LaPd6 [C2/m], (010) surface
functional: ML-r2SCAN
workfunction: 4.18 eV